Output of a DFT surrogate.

ML-r2SCAN run on Ca2Pd2NiIn3 in Cm finished: free-carrier plasma frequency = 4.54 eV
ML-HSE06+SOC run on GaAsP (6.25% P)/MgSe interface on a (001) GaAs substrate (remark: this method failed a lab check) finished: CBO (second layer relative to the first layer) = 0.36 eV
ML-HSE06 run on GaAl3P4 in P-43m, Ir on Ga's site (remark: further charges may be stable) finished: (0/−) defect level above the top of the valence band = 1.52 eV
ML-r2SCAN run on Re6BiC4 in Cmcm finished: free-carrier plasma frequency = 3.00 eV
ML-r²SCAN+rVV10 run on melt-quenched amorphous boron tin tellurium oxide (B0.52Sn0.33Te0.15O1.74) (remark: a learned potential made the glass) finished: E = 62 GPa
ML-r2SCAN run on Ba2Al3Ge6Ir4 in P21, (102) surface finished: work function = 3.73 eV
ML-G0W0@HSE06 with spin-orbit coupling run on CdGa2O4 in Fd-3m finished: predicted band gap = 4.22 eV
ML-r2SCAN run on Mg3Co on an a-Al2O3 substrate (remark: a learned potential made the glass; this method failed a lab check) finished: effective work function = 3.34 eV